All values below are estimates from a machine-learned model of what the named method would give, not calculations or measurements. Some random noise has been added.

The entry for a vacant site bordered by one In and two Se in substitutional positions in α-Ge records the ML-hybrid DFT (HSE06) vacancy-dopant cluster binding energy (amount by which the neutral cluster lies below all its isolated neutral parts) as 5.5 eV.
Within the ML-hybrid DFT (HSE06) approximation, the vacancy-dopant cluster binding energy (amount by which the neutral cluster lies below all its isolated neutral parts) for the vacancy-centred NAs2V cluster in diamond-cubic Ge takes the value about 4.62 eV.
Based on ML-hybrid DFT (HSE06), the incremental interstitial binding energy for an extra zinc atom between lattice sites attached to a complex of one vacancy and four Al on adjoining lattice sites in α-Ge (remark: all defects neutral) is estimated at about 2.1 eV.
System: a pair made of Mg at a substitutional site and Ta at a substitutional site in diamond cubic Si; functional: ML-hybrid DFT (HSE06); pair binding energy (isolated defects minus complex) for neutral defects: about 2.4 eV.
The ML-hybrid DFT (HSE06) prediction for the stepwise interstitial binding energy of the boron interstitial held at a vacancy whose nearest neighbours include two Bi in Si-I (remark: all defects neutral) is about 4.8 eV.
For the sulfur-silver pair (S(Si)–Ag(i)) in zinc-blende Si0.5Ge0.5 (ordered arrangement of the alloy atoms), the ML-hybrid DFT (HSE06) binding energy (neutral defects, energy released on pairing) is about 1.1 eV.
For an extra zirconium atom between lattice sites trapped by the vacancy-centred AsV cluster in diamond cubic silicon (Fd-3m), ML-hybrid DFT (HSE06) gives the attachment energy (one extra neutral interstitial joining a neutral cluster, positive if bound) as 2.87 eV.
Our ML-hybrid DFT (HSE06) estimate of the binding energy (positive if they attract) (between neutral defects) for Au on Ge's site next to Sn on Ge's site in zinc-blende SiGe (F-43m, an ordered alloy) is 0.1 eV.
Result for one nitrogen atom in an interstitial position bound to the vacancy-centred N3V cluster in diamond-cubic Ge, ML-hybrid DFT (HSE06) level, trapping energy (energy released when the neutral cluster binds one more neutral interstitial): about 2.1 eV.
The Eb for neutral defects (positive means attraction) that ML-hybrid DFT (HSE06) assigns to silicon-site tantalum adjacent to silicon-site sodium in zinc-blende SiGe (F-43m, cubic, ordered alloy phase) is 1.3 eV.
For the Nb_{i}–Bi_{Si} complex in zinc-blende SiGe (long-range-ordered alloy), the pair binding energy (> 0 is attractive) for neutral defects at the ML-hybrid DFT (HSE06) level of theory is -0.18 eV.
Property: complex binding energy (neutral defects, isolated defects minus complex); system: Sb on Si's site next to interstitial Li in zinc-blende SiGe (F-43m, an ordered alloy); ML-hybrid DFT (HSE06) value: 0.1 eV.
The ML-hybrid DFT (HSE06) capture energy (drop in energy on adding one neutral interstitial to the neutral cluster) for the complex formed when an extra ruthenium atom between lattice sites joins a vacancy decorated with two In on adjacent substitutional sites in elemental silicon is about 2.5 eV.
Q: What is the ML-hybrid DFT (HSE06) interstitial binding energy (relative to the existing neutral cluster and a distant neutral interstitial, positive if bound) for interstitial hydrogen held at the dopant-decorated vacancy Si3V in diamond-cubic Ge (Fd-3m)? A: about 2.2 eV.
Checked the ML-hybrid DFT (HSE06) association energy (positive means attraction) for neutral defects for the Cr<sub>Si</sub>–Mn<sub>Si</sub> pair in zinc-blende SiGe (ordered alloy) and got about 0.7 eV.
